Output of a DFT surrogate for materials that may not exist (not calculations):

[an ML model of a learned potential] amorphous La34S32Y28Al6 oxynitride with 31% N: dens. = 5.1 g/cm³
[ML-r2SCAN+rVV10 with HSE06 band edges] PbTm2Se4 (Pnma), selenium-site vacancy (VSe), in the growth that favours it most (remark: further charges may be stable): formation energy with the Fermi level at midgap = 1.9 eV
[ML-r2SCAN+rVV10] calcium hydroxybromide (P6_3mc): shear modulus μ = 18 GPa
[ML-r2SCAN] Ir2Pt2In (P4/mbm): electron-phonon resistivity at 300 K = 34 μΩ-cm
[ML-r2SCAN] Ca4La2Al9Ag9 (C222_1): predicted bandgap energy = 0.0 eV
[ML-r2SCAN+rVV10] Ge(SeO3)2 (P-3): shear modulus μ = 30 GPa
[ML-r2SCAN+rVV10] ZnBe2Te3 (P3_1): formation energy from the elements = -0.5 eV atom⁻¹
[ML-r2SCAN] W7Rh (R-3m): predicted bandgap energy = 0.0 eV
[ML-r2SCAN] Mn (Fm-3m), dilute In solute: solution energy relative to the elemental solute = 0.1 eV
[ML-r2SCAN] Ac3YO6 (R-3), neutral yttrium-site vacancy (VY), Y-rich: energy of formation = 13.5 eV
[ML-r2SCAN with HSE06 band edges] Ta2O5 (C2/c), W on Ta's site (remark: further charges may be stable): (−/0) level relative to the valence band maximum = 4.0 eV
[ML-r2SCAN+rVV10 with HSE06 band edges] AgIn2AsS2 (I-4m2), C on S's site, in the growth that favours it most (remark: further charges may be stable): formation energy with the Fermi level at midgap = 4.0 eV
[ML-r2SCAN] amorphous Al0.64Ge0.24Sn0.12O1.68 (remark: a learned potential made the glass): static relative permittivity = 10
[ML-r2SCAN] Sr3ZrSe5 (Fmmm) (remark: without LO-TO splitting): highest phonon wavenumber at q = 0 (without LO–TO splitting) = 236 cm⁻¹
[ML-r2SCAN+rVV10 with HSE06 band edges] SrSb2O6 (10-12) [P-31m] on a Ge (111) [Fd-3m] substrate: valence-band edge of the film above that of the substrate = -4.1 eV
[ML-r2SCAN+rVV10 with HSE06 band edges] LiZn (100) [Fd-3m]/CaSe (100) [Fm-3m] (remark: this method failed a lab check): Ec − EF at the interface = 0.5 eV